These calculated values have been blurred a little, so none is exact

With approximate DFT-HSE06, we obtain for the complex formed by a Mg substitutional on Si and a C antisite on the Si site in 4H-SiC (space group P6_3mc, No. 186) a binding energy (positive if they attract) (Fermi level at the conduction band's bottom) of -0.15 eV.